Estimated by a model fitted to DFT

Within ML-estimated hybrid DFT (HSE06), Ca on Al's site next to Se on O's site in α-Al2O3 (R-3c) (remark: shallow levels aren't counted) is found to have a transition level above valence band (+2/+1) of 1.27 eV.